Machine-learning estimates, not calculations

4H-SiC (P63mc), one B atom in place of a host C atom immediately neighbouring interstitial Co | estimated HSE06 | binding energy of the pair in charge state +2 1.54 eV
SnO, vacancy-mediated S_O (V_O partner) in the 0 charge state, tetragonal | estimated r2SCAN | diffusion barrier 1.95 eV
HfZrO4 (Pc), La on the Hf sublattice immediately neighbouring Ta substituting for Zr, an ordered alloy | ML-predicted HSE06 | binding energy when E_F lies at mid-gap 0.28 eV
theta-Al2O3, Ba occupying one Al site in the first coordination shell of an empty O lattice site | ML-estimated HSE06 (remark: shallow levels aren't counted) | transition level above valence band (+3/+2) 0.01 eV
polar orthorhombic HfO2, complex of P in place of one Hf atom and Y at a Hf site | ML-estimated HSE06 | energy lowering upon pairing, P_Hf(+1) + Y_Hf(0) → P_Hf–Y_Hf(+1) 0.56 eV
bixbyite indium oxide (Ia-3), barium-on-indium substitution adjacent to interstitial vanadium | ML-estimated HSE06 | association energy (neutral defects, positive = bound) 2.62 eV
monoclinic ZrO2, Cr_i-Ni_i pair | ML-predicted HSE06 (remark: shallow levels aren't counted) | charge transition level (0/-1) below the conduction band minimum 0.45 eV
zinc-blende GaP, Cu at an interstitial site and the Te_P substitutional defect on neighbouring sites | ML-predicted HSE06 | neutral binding energy 1.09 eV
zinc-blende InP, complex of a single Sn atom replacing In and the Hf-on-In substitution at nearest-neighbour separation | ML-estimated HSE06 | binding energy of the neutral pair -0.29 eV
diamond cubic Si, substitutional W on the Si site directly beside the Ag_Si substitutional defect | surrogate HSE06 (remark: shallow levels aren't counted) | energy of the +2/+1 transition above the valence band top 0.01 eV
wurtzite AlN (P63mc), Ge on the Al sublattice directly beside the Se-on-N substitution | surrogate HSE06 (remark: shallow levels aren't counted) | transition level above valence band (0/-1) 5.4 eV
α-quartz SiO2, C_Si-Li_i pair | ML-HSE06 | neutral binding energy 1.89 eV
hexagonal La2O3, Cl on O moving with a neighbouring V_O with charge -1 | surrogate HSE06 | activation energy for migration 2.25 eV
2H-MoS2 (P63/mmc), 1NN complex of the Hf-on-Mo substitution with one F atom in place of a host S atom | ML-estimated HSE06 | binding energy in the neutral charge state 1.71 eV
InGaAs2, interstitially diffusing Hf, q = +2, ordered zinc-blende | ML-predicted r2SCAN | energy barrier for diffusion (excluding formation) 1.16 eV
beta-Si3N4, single Ge atom replacing Si directly beside a single Ta atom replacing Si | surrogate HSE06 (remark: shallow levels aren't counted) | ε(0/-1) − E_V 3.87 eV
sinoite (Si2N2O), first-neighbour pair formed by a single K interstitial and F at a site normally held by O | ML-estimated HSE06 | complex binding energy with E_F at the conduction band's bottom -0.05 eV
TaN, Sr substituting N and migrating via a N vacancy, WC-type | surrogate r2SCAN | migration barrier 4.6 eV
ZrSiO4, S_i^-2, zircon-type | estimated r2SCAN | rate-limiting migration barrier 0.43 eV
crystalline InGaZnO4, with Ga and Zn ordered in rows, Li in place of one Zn atom paired with Se substituting for O | surrogate HSE06 | binding energy of the +3 complex 2.73 eV
CdTe (F-43m), mobile interstitial Ar with charge 0, zinc-blende | estimated r2SCAN | energy barrier for diffusion (excluding formation) 0.77 eV
rhombohedral LaAlO3, C at an Al site next to substitutional Mn on the La sublattice | ML-estimated HSE06 | binding energy (positive if they attract) (Fermi level at the conduction band's bottom) 0.74 eV
SiGe, ordered as zinc blende (the real alloy is random), Sb-on-Si substitution in the first coordination shell of a single In atom replacing Ge | ML-HSE06 | binding energy when E_F lies at mid-gap 0.5 eV
zinc-blende GaSb (F-43m), Re_Ga substitutional defect and substitutional F on the Sb site on neighbouring sites | ML-HSE06 (remark: shallow levels aren't counted) | 0/-1 level, VBM-referenced 0.68 eV